Q: What does ML-r2SCAN give for Ru₃Sb/amorphous SiO₂ (remark: a learned potential made the glass)?
A: The rigid work of separation is 0.1 J m-2.

Q: What does ML-r2SCAN give for Lu₃Ga/amorphous ZrO₂ (remark: a learned potential made the glass)?
A: The rigid work of separation is 4.6 J m-2.

Q: What does ML-r2SCAN give for Fe₃Al/amorphous Al₂O₃, with 2 interfacial O atoms per nm² (remark: a learned potential made the glass)?
A: The rigid work of separation is 2.2 J m-2.

Q: What does ML-r2SCAN give for crystalline CuRh/amorphous HfO₂ (remark: a learned potential made the glass)?
A: The rigid work of separation is 1.2 J m-2.

Task: estimate the ML-r2SCAN result for crystalline TaW/amorphous Al₂O₃ (remark: a learned potential made the glass).
Answer: rigid work of separation 3.0 J m-2

Q: What does ML-r2SCAN give for Cu₃Ti/amorphous HfSiO₄, with 4.5 interfacial O atoms per nm² (remark: a learned potential made the glass)?
A: The rigid work of separation is 2.2 J m-2.

Q: What does ML-r2SCAN give for crystalline Fe₃Mg/amorphous Al₂O₃, with 7 interfacial O atoms per nm² (remark: a learned potential made the glass)?
A: The rigid work of separation is 2.6 J m-2.

Q: What does ML-r2SCAN give for RuTa/amorphous Al₂O₃, with 4.5 interfacial O atoms per nm² (remark: a learned potential made the glass)?
A: The rigid work of separation is 2.6 J m-2.

Task: estimate the ML-r2SCAN result for largely disordered LaSc/amorphous ZrO₂ (remark: a learned potential made the glass).
Answer: rigid work of separation 4.7 J m-2

Task: estimate the ML-r2SCAN result for AuCa/amorphous Al₂O₃, with 7 interfacial O atoms per nm² (remark: a learned potential made the glass).
Answer: rigid work of separation 2.6 J m-2

Q: What does ML-r2SCAN give for Y₃Ga/amorphous HfO₂, with 4.5 interfacial O atoms per nm² (remark: a learned potential made the glass)?
A: The rigid work of separation is 3.9 J m-2.

Q: What does ML-r2SCAN give for PtSc/amorphous ZrO₂ (remark: a learned potential made the glass)?
A: The rigid work of separation is 3.4 J m-2.

Task: estimate the ML-r2SCAN result for Sc3Mo on amorphous SiO2 (remark: a learned potential made the glass).
Answer: rigid work of separation 3.5 J m-2

Q: What does ML-r2SCAN give for Y₃Hf/amorphous SiO₂ (remark: a learned potential made the glass)?
A: The rigid work of separation is 3.5 J m-2.

Task: estimate the ML-r2SCAN result for crystalline Ni3Ti on amorphous HfO2 with 7 O/nm² between them (remark: a learned potential made the glass).
Answer: rigid work of separation 3.9 J m-2

Q: What does ML-r2SCAN give for crystalline Pt₃W/amorphous SiO₂ (remark: a learned potential made the glass)?
A: The rigid work of separation is 0.9 J m-2.

Q: What does ML-r2SCAN give for Ta₃Ti/amorphous HfO₂, with 7 interfacial O atoms per nm² (remark: a learned potential made the glass)?
A: The rigid work of separation is 3.1 J m-2.

Task: estimate the ML-r2SCAN result for crystalline Ti₃V/amorphous HfO₂, with 7 interfacial O atoms per nm² (remark: a learned potential made the glass).
Answer: rigid work of separation 3.5 J m-2

Task: estimate the ML-r2SCAN result for crystalline Nb3HfC4 on amorphous HfO2 (remark: a learned potential made the glass).
Answer: rigid work of separation 1.8 J m-2

Task: estimate the ML-r2SCAN result for largely disordered Ti3Fe on amorphous Al2O3 with 2 O/nm² between them (remark: a learned potential made the glass).
Answer: rigid work of separation 3.7 J m-2

Q: What does ML-r2SCAN give for crystalline Ir3Sc on amorphous Al2O3 (remark: a learned potential made the glass)?
A: The rigid work of separation is 3.1 J m-2.

Q: What does ML-r2SCAN give for Y₃Nb/amorphous Al₂O₃ (remark: a learned potential made the glass)?
A: The rigid work of separation is 3.9 J m-2.

Q: What does ML-r2SCAN give for Zr3V on amorphous SiO2 (remark: a learned potential made the glass)?
A: The rigid work of separation is 3.2 J m-2.

Task: estimate the ML-r2SCAN result for AgRh on amorphous ZrO2 (remark: a learned potential made the glass).
Answer: rigid work of separation 0.7 J m-2

Task: estimate the ML-r2SCAN result for crystalline NiN on amorphous Al2O3 with 7 O/nm² between them (remark: a learned potential made the glass).
Answer: rigid work of separation 2.2 J m-2

Q: What does ML-r2SCAN give for Pt₃Ag/amorphous Al₂O₃ (remark: a learned potential made the glass)?
A: The rigid work of separation is 1.0 J m-2.

Task: estimate the ML-r2SCAN result for ZnSi on amorphous Al2O3 with 2 O/nm² between them (remark: a learned potential made the glass).
Answer: rigid work of separation 1.9 J m-2

Q: What does ML-r2SCAN give for MoPb/amorphous ZrO₂ (remark: a learned potential made the glass)?
A: The rigid work of separation is 0.3 J m-2.

Q: What does ML-r2SCAN give for crystalline W3ZrN4 on amorphous HfO2 with 7 O/nm² between them (remark: a learned potential made the glass)?
A: The rigid work of separation is 4.0 J m-2.

Task: estimate the ML-r2SCAN result for PbSi₃/amorphous Al₂O₃ (remark: a learned potential made the glass).
Answer: rigid work of separation 0.7 J m-2

Q: What does ML-r2SCAN give for crystalline Nb₃Zn/amorphous HfO₂ (remark: a learned potential made the glass)?
A: The rigid work of separation is 2.8 J m-2.

Task: estimate the ML-r2SCAN result for MoBe/amorphous ZrO₂ (remark: a learned potential made the glass).
Answer: rigid work of separation 3.1 J m-2